According to ML-r2SCAN meta-GGA, rhombohedral yttrium hafnium platinum carbide (Y3HfPt2C2) [R-3m, #166] has an ε″ (interband, 1.5 eV) of 14.3.

At the ML-r2SCAN meta-GGA level, cubic niobium aluminum phosphide (NbAlP) [F-43m, #216] shows an ε″ (interband, 1.5 eV) of 12.3.

According to ML-r2SCAN+rVV10, monoclinic scandium gallium hafnium oxide (ScGaHfO5) [P2/m, #10] has a mass density of 6.32 g cm⁻³.

At the ML-r2SCAN meta-GGA level, BaSr5YScNi3 [P2/m] shows a product of electrical resistivity ρ and carrier mean free path λ of 40.7 ×10⁻¹⁶ Ω m².

At the ML-r2SCAN+rVV10 level, rhombohedral AcScAsTe [R3m, #160] shows an ε″ (interband, 3 eV) of 9.1.

At the ML-r2SCAN + SOC level, monoclinic Ca3Sb2Cl [C2/c, #15] shows a r2SCAN+SOC band gap of 0.60 eV.

At the ML-r2SCAN, against HSE06's band edges level, the hydrogen interstitial (H(i)) in α-bismuth niobate shows a depth of the deepest CTL from the closest band edge of 0.65 eV.

According to ML-r2SCAN meta-GGA, orthorhombic lithium rhenium hydride (Li3ReH6) [Cmc21, #36] has a hole eff. mass (c direction) of 3.5 mₑ.

According to ML-r2SCAN meta-GGA, tetragonal La-Pd-Ga-Sn compound La2Pd4GaSn3 [P-4m2, #115] has a spectral width of the hyperbolic regime of 0.000 eV.

According to ML-r2SCAN meta-GGA, monoclinic La2O3 (lanthanum oxide) [P21/c, #14] has a splitting between the lowest and second-lowest conduction bands of 0.09 eV.

At the ML-r2SCAN meta-GGA level, a neutral vacant nitrogen site (VN) in triclinic C26H18I2N2Pd [P-1, #2] shows a change in net spin moment caused by a single vacancy of 0.833 Bohr magnetons.

At the ML-r2SCAN meta-GGA level, La2Pt6Ga [R-3m] shows an ε″ (interband, 3 eV) of 15.9.

According to ML-r2SCAN meta-GGA, SmNiAs4 [Cmcm] has an ε″ (interband, 3 eV) of 16.1.

According to ML-r2SCAN meta-GGA, hexagonal Mg-Ni-Pd-Pt compound Mg3Ni2Pd5Pt6 [P63/mmc, #194] has a mean atomic volume of 15.0 Å^3/atom.

At the ML-r2SCAN meta-GGA level, orthorhombic scandium calcium silicide (ScCaSi4) [Pbam, #55] shows a mean atomic volume of 18.9 Å^3/atom.

At the ML-r2SCAN meta-GGA level, cubic cerium samarium nickel boride (CeSmNi4B4) [P-43m, #215] shows an elastic stiffness constant C11 of 295 GPa.

According to ML-HSE06 hybrid DFT, monoclinic Ba2Sr5B4Te13 [C2/c, #15] has a mass density of 4.75 g cm⁻³.

According to ML-r2SCAN meta-GGA, hexagonal CuC3N7H2 [P63/mmc, #194] has an E_b (hole polaron) of 122 meV.

According to ML-r2SCAN meta-GGA, tetragonal V-Co-Ru compound V3CoRu2 [P4/mmm, #123] has a formation energy with SOC of -0.22 eV atom⁻¹.

According to ML-r2SCAN meta-GGA, trigonal NdAl3GeMoO11 [P312, #149] has an effective mass of conduction electrons within the a–b plane of 2.47 mₑ.

According to ML-r2SCAN+rVV10 shifted to the HSE06 gap, tetragonal magnesium manganese cadmium selenide (Mg2MnCdSe4) [I-42m, #121] has a n (E ∥ c, λ = 589 nm) of 2.36.

At the ML-r2SCAN meta-GGA level, LiBiIn4Te8 [R3m] shows a SOC-corrected cohesive energy of 2.52 eV atom⁻¹.

At the ML-GGA-PBEsol level, orthorhombic calcium palladium silicide (Ca2PdSi3) [Fddd, #70] shows a Young modulus of 113 GPa.

According to ML-r2SCAN meta-GGA, cubic gold nickel indium selenide (AuNiIn4Se8) [F-43m, #216] has a mean atomic volume of 24.9 Å^3/atom.